Learned estimates of DFT results for known or invented materials:

formula  space group  method  predicted onset above band gap [eV]
H2ZnSiO4  I-4  ML-r2SCAN shifted to the HSE06 gap  0.522